Estimates, from a fitted model

ML-estimated elastic modulus [GPa]:
Ti3AlON, 274
Ba2ZnGe6N6O6, 126
Pr8NiGa3 (P63mc, #186), 51
Hf2V2C3N, 420
Ta0.97Hf0.03As, 245
Nb7.67Co5.33, 219
Zr3VN4, 353
Hf0.66Ta0.34C0.94, 496
Ca2NiZnN2 (Pmmm, #47), 128
BaLa2Mn3O10, 199
Hf3Be3In3Ge13, 124
Hf0.31Ti0.69O (Fm-3m, #225), 270
Hf0.54Nb0.46B2, 560
Er3SnAs3O14, 140
Fe0.63Co0.37Pt, 220
Yb(NO3)3, 29.6